- Na3TlBi2 (P21/c), (20-1) surface: ML-r2SCAN+rVV10 E_vac − E_F 3.12 eV
- Cu₂TiAs (I4₁/amd, #141), (116) facet: ML-r2SCAN meta-GGA E_vac − E_F 4.39 eV
- GaCu₃S₄ (Pmn2₁, #31), (010) facet: ML-r2SCAN meta-GGA E_vac − E_F 5.94 eV
- Sn₆Zr₁₁HfSb₂As₂ (Amm2, #38), (120) facet: ML-r2SCAN meta-GGA E_vac − E_F 4.03 eV
- Ti5AlAs2 (I4/mcm), (110) surface: ML-r2SCAN meta-GGA E_vac − E_F 3.96 eV
- Sn₃Ti₄ (P6/mmm, #191), (213̄0) facet: ML-r2SCAN meta-GGA E_vac − E_F 4.14 eV
- Sc3P2S (P-3m1), (10-13) surface: ML-r2SCAN meta-GGA E_vac − E_F 3.45 eV
- CuLaC (C2/m, #12), (111̄) facet: ML-DFT-LDA E_vac − E_F 2.87 eV